Estimated by a model fitted to DFT

[ML-predicted r2SCAN+rVV10] film of Hf5Ge3 (0001) on Li3Sb (111) (remark: this method failed a lab check: work of separation): work of separation = 1.6 J/m^2
[ML-predicted r2SCAN+rVV10] film of Re (0001) on Sc-terminated ScB2 (0001) (aluminium diboride type) (remark: this method has passed no lab check, and failed one on pairs that react): work of separation = 4.1 J/m^2